{"compound": "Na2PuSnTe4", "space_group": "P2/m, #10", "method": "ML-r²SCAN+rVV10", "maximum local spin magnetic moment μ_spin within a sphere [Bohr magnetons]": 4.85}
{"compound": "LiAgIrF6", "space_group": "P-31c, #163", "method": "ML-DFT (r2SCAN)", "m*h,∥c [mₑ]": 3.1}
{"compound": "InBiSe", "space_group": "R-3m, #166", "method": "ML-r²SCAN+rVV10 and r²SCAN", "E_bind of the hole polaron [meV]": 7.8}
{"compound": "LaY2Co6Sn2P6", "space_group": "P-3m1, #164", "method": "ML-DFT (r2SCAN)", "transport spin polarization [%]": 22}
{"compound": "ZnPd10Bi", "space_group": "P-3, #147", "method": "ML-DFT (r2SCAN)", "visible light transmittance of a 10 nm film [%]": 22.1}
{"compound": "Mn20Al5V2Mo3", "space_group": "I41/amd, #141", "method": "ML-DFT (r2SCAN)", "average sound velocity [km s⁻¹]": 3.71}
{"compound": "Au5PdZn4", "space_group": "P31m, #157", "method": "ML-DFT (r2SCAN)", "imaginary dielectric function ε2 (interband only) at 0.5 eV": 99}
{"compound": "ScLu2N3", "space_group": "Immm, #71", "system": "neutral nitrogen vacancy defect", "method": "ML-DFT (r2SCAN)", "change in net magnetic moment per vacancy [Bohr magnetons]": 0.000}